These calculated values have been blurred a little, so none is exact

* anatase TiO2, vacancy-mediated carbon diffusion on the oxygen sublattice, q = 0: approximate r2SCAN migration barrier (along [0 1 0]) 1.74 eV
* 3C-SiC, vacancy-mediated tin diffusion on the silicon sublattice, q = -1, unpaired electrons: 1: approximate r2SCAN (remark: The final single points moved r2SCAN's barrier by -0.13 eV, so it depends on the k-points, or on which electronic state a run finds; At the lowest form or the saddle a carrier is only weakly bound, and spreads over much of the supercell) migration barrier (in all three dimensions) 4.14 eV
* GaSb [F-43m], Ca migration by the interstitial mechanism, zinc-blende, charge +2: approximate r2SCAN migration barrier (in all three dimensions) 1.43 eV